At the ML-hybrid DFT (HSE06) level, the (101) surface of Cs3CoCl5 (I4/mcm) (from the bulk band edges) shows an ionization potential of 7.33 eV.
According to ML-HSE06+SOC, the CdTe/GaSb heterojunction, (001) orientation, at the in-plane lattice constant of InP (remark: this method failed a lab check) has an electron barrier from CdTe into GaSb of 0.25 eV.
According to ML-DFT (r2SCAN), NH₄MgVO₄ (Pna2₁) has a static k value of 6.8.
According to ML-r²SCAN+rVV10, Te₀.₇₂Ta₀.₁₃Ti₀.₁₁Si₀.₀₄O₂.₀₆₅ glass (remark: a learned potential made the glass) has a Young's modulus of elasticity of 55 GPa.
At the ML model of a dielectric-dependent hybrid+SOC level, YAlO3/SrTiO3 on PbGeO3(001) (remark: this method failed a lab check) shows a hole barrier from YAlO₃ into SrTiO₃ of -0.43 eV.
At the ML-r²SCAN+rVV10 with HSE06 band edges level, CaB₂O₄(101) (Pbcn)/MgTe(101̄0) (P6₃mc) shows a hole barrier from CaB₂O₄ into MgTe of -3.21 eV.
At the ML-DFT (r2SCAN) level, Pu₂BaRb₂O₇ (I4/mmm) shows a formation energy from the elements of -2.84 eV/atom.
According to ML-r²SCAN+U on a learned potential's paths, La migration by the vacancy mechanism in LaCoTeO6 (P312) (charge: 3, path: the easiest) has a migration barrier Em of 2.70 eV.
At the ML-r²SCAN+rVV10 with HSE06 band edges level, LiCl(100) (Fm3̄m)/Nb₂O₅(100) (C2/c) shows a hole barrier from LiCl into Nb₂O₅ of 0.69 eV.
At the ML-DFT (r2SCAN) level, a Cr₃N₂(311) slab (C2/m) shows a work function Φ of 4.00 eV.
According to an ML model of the study of a defect (r²SCAN, against HSE06's band edges), an Au interstitial defect (Auᵢ) in CdZnBa₄O₆ (P3̄m1) (remark: further charges may be stable) has an E_f(defect) at EF = (EV + EC)/2 for the most favorable chemical potentials of 3.00 eV.
At the ML-DFT (r2SCAN) level, a Ga₃Cu₆Er(010) slab (Amm2) shows a work function Φ of 4.29 eV.
According to ML-DFT (r2SCAN), Sr2Cu6Sb5 (I4/mmm) has a B0 of 65 GPa.
At the ML-r²SCAN with HSE06's shift level, Si₀.₅₉La₀.₃₁Al₀.₁O₁.₇₉₅ glass (remark: a learned potential made the glass; this method failed a lab check) shows an estimated E_Tauc of 6.52 eV.
According to ML-PBEsol+U, FeGa₃Am₄O₁₂ (P1̄) has a static k value of 26.1.
According to ML-DFT (r2SCAN), Mg₀.₄₁Si₀.₃₃Sr₀.₂₆O₁.₃₃ glass (remark: a learned potential made the glass) has an E_form of -3.05 eV/atom.
According to ML-r²SCAN+rVV10, Bi(0001) on Mo2C(101) (ζ-Fe2N structure) (remark: this method failed a lab check) has an ideal work of separation (W_sep) of 1.73 J/m^2.
According to ML-DFT (r2SCAN), a neutral missing Ni atom (V_Ni) in Ga₃Co₂Ni (P3̄m1) (Ni-rich conditions) has an E_f of 0.45 eV.
At the ML-r²SCAN+rVV10 level, bilayer CrAg2Se4 (remark: this method failed a lab check) shows an interfacial work of separation of 0.347 J/m^2.
According to ML-DFT (r2SCAN), YSr₂Mg (P4mm) has a formation energy from the elements of 0.05 eV/atom.
According to ML-DFT (r2SCAN), NbNa₃O₄ (I4̄3m) has an ε∞ of 3.25.
According to ML-r²SCAN+rVV10, a Pd₄MgLa(100) slab (Fd3̄m) has a work function Φ of 3.75 eV.
According to ML-r²SCAN+rVV10, AlGaN₂(110) (Pmc2₁) [wurtzite (10-10)] with a RuAl(111) (Pm3̄m) overlayer, lattice match 2 (remark: this method failed a lab check) has a separation work of 2.79 J/m^2.
At the ML-r²SCANh level, W₄HfCO₁₂ (Aea2) shows a formation energy from the elements of -2.37 eV/atom.